Estimates from a network trained on simulations for real and hypothetical materials.

Crystal  Symmetry  Method  Abbe number
KTeSbO6  Ima2  ML-r²SCAN shifted to the HSE06 gap  34.3
YOF  Pnma  ML-r²SCAN shifted to the HSE06 gap  59.3
N11H12P4  P63/mcm, no. 193  ML-r²SCAN+rVV10 shifted to the HSE06 gap  32.8
C6H2O2Cl4·3H2O  P-1, no. 2  ML-r²SCAN+rVV10 shifted to the HSE06 gap  50.7
FrAcS2  R-3m, no. 166  ML-r²SCAN+rVV10 shifted to the HSE06 gap  17.1
K3AsS3  C2/m, no. 12  ML-r²SCAN+rVV10 shifted to the HSE06 gap  13.7
SrZrCu2Ge2O7  Pc  ML-r²SCAN with independent particles and HSE06's gap  12.6
K3Ti(NO3)F6  P63/mmc, no. 194  ML-r²SCAN shifted to the HSE06 gap  52.4
AgRb2TiCl6  C2/m, no. 12  ML-r²SCAN+U+rVV10 shifted to the HSE06 gap  19.4
Na3Ac2BiTe6  C2/m  ML-r²SCAN shifted to the HSE06 gap+SOC  4.35
Eu4OF6  P42/nmc, no. 137  ML-r²SCAN shifted to the HSE06 gap  11.4
K2AuHCl6  I4/mmm, no. 139  ML-r²SCAN+rVV10 shifted to the HSE06 gap  9.2